Machine-learning estimates for known or invented materials (not calculations).

Compound, Symmetry, Case, Functional, Remark, Result
InAs (001) contacted by TiAl3, -, -, ML-DFT-r2SCAN, -, interfacial energy γ 0.9 J/m2
monolayer PtS2 on Al(100), -, -, ML-r²SCAN+rVV10, -, unrelaxed work of separation W_sep 0.8 J/m2
Ga0.375Al0.625As–In0.375Al0.3125Ga0.3125As heterointerface on GaAs(001), -, -, ML-HSE06 + SOC, this method failed a lab check, VBO (Al0.625Ga0.375As − In0.375Al0.3125Ga0.3125As) -0.3 eV
Sr2Cd2As3, "C2/m, #12", (10-1) slab, ML-r²SCAN+rVV10, -, ionisation energy 3.6 eV
BaAgNiReO6, "P2_1, #4", -, ML-r²SCAN+U, -, shear modulus μ 43 GPa
Al3Sc(111) on YTaO4(010) (M′-fergusonite structure), -, -, ML-r²SCAN+rVV10 with HSE06 band edges, -, n-type SBH 0.8 eV
Sr6CaHf(BO3)6, "R-3, #148", iron substituting for hafnium (Fe_Hf), ML-DFT-HSE06, further charges may be stable, (0/-1) acceptor level above the valence band 1.0 eV
Tl2PtCl4, "P4/mmm, #123", "chlorine vacancy diffusion, ion charge: -1, path: the easiest", ML-r²SCAN+rVV10 on a learned potential's paths, -, activation energy for migration 0.5 eV